Machine-learning estimates, not calculations

Calculations on the I_O-Na_Hf associate in ferroelectric orthorhombic hafnium dioxide with ML-estimated DFT-HSE06 (remark: shallow levels aren't counted) yield a transition level above valence band (+2/0) of 1.47 eV.